# Output of a DFT surrogate for known or invented materials (not calculations)

Sr8SnGe3O12F8 in I4122 / ML-HSE06 / electronic permittivity 2.77
Sr2ZnO3 in Imm2 / ML-HSE06 / electronic permittivity 3.58
Be2HgS3 in Imm2 / ML-r2SCAN / electronic permittivity 6.06
MgFeAlO4 in P21 / ML-HSE06 / electronic permittivity 3.56
Ba2LaNa5S6 in C2/m / ML-HSE06 / electronic permittivity 3.98
MgZnWO4F2 in P2/c / ML-HSE06 / electronic permittivity 3.43
La2InN3 in C2/c / ML-HSE06 / electronic permittivity 7.27
KNdO2 in P-1 / ML-HSE06 / electronic permittivity 3.31
YN in Fm-3m / ML-HSE06 / electronic permittivity 8.2
AgAlGeO4 in R3c / ML-r2SCAN / electronic permittivity 2.58
CuFeLa4S8 in Pc / ML-r2SCAN+U and HSE06 / electronic permittivity 7.05
Sr3In2O6 in P21/c / ML-HSE06 / electronic permittivity 3.66
K15YHf6F42 in P1 / ML-r2SCAN / electronic permittivity by r2SCAN 2.06
Sb(TeO3)F in P21/c / ML-HSE06 / electronic permittivity 3.82
AgScGe2O8·2H2O in P-1 / ML-r2SCAN / electronic permittivity 3.70
OsSiS in Pmn21 / ML-r2SCAN / electronic permittivity by r2SCAN 15.6